These calculated values have been blurred a little, so none is exact.

Within the approximate r2SCAN meta-GGA approximation, the highest saddle-point energy for solute jumps for silicon-vacancy-assisted migration of silicon-site germanium in fluorite-type cobalt disilicide takes the value about 1.74 eV.
Our approximate HSE06 hybrid DFT estimate of the highest saddle-point energy for solute jumps for gallium-vacancy-assisted migration of gallium-site zirconium in β-gallium oxide (doubly negative) (remark: r2SCAN's barrier changed by -0.36 eV from the smaller supercell to the larger, so it may not be converged in the cell's size) is 2.1 eV.
Density functional theory with approximate r2SCAN meta-GGA puts the highest saddle-point energy for solute jumps for nickel-vacancy-assisted migration of nickel-site platinum in fluorite-type nickel disilicide (remark: In r2SCAN the search met a form with two or more host atoms on other elements' sites, 3.0 eV under the path's top; The r2SCAN search in 96 sites also met a path whose top is at only about 2.9 eV) at 3.9 eV.
Based on approximate r2SCAN meta-GGA, the highest saddle-point energy for solute jumps for F migration by the vacancy mechanism in Al2O3 (R-3c, corundum, on O's site, paired with a vacancy of O, charge +3) (remark: The guest and the vacancy have formal charges of one sign, so they may repel, and be kept together only by the definition) is estimated at about 1.5 eV.
Q: What is the approximate r2SCAN meta-GGA highest saddle-point energy for solute jumps for cobalt-vacancy-assisted migration of cobalt-site aluminum in fluorite-type cobalt disilicide? A: about 3.1 eV.
For tungsten-vacancy-assisted migration of tungsten-site nickel in bcc tungsten, we find the approximate r2SCAN meta-GGA highest saddle-point energy for solute jumps to be about 0.9 eV.
In the case of aluminum-vacancy-assisted migration of aluminum-site iron in corundum alumina (triply negative, unpaired electrons: 5) (remark: 1 of the search's elastic bands or relaxations gave no result, which could hide a lower path), the highest saddle-point energy for solute jumps from approximate r2SCAN meta-GGA is 1.7 eV.
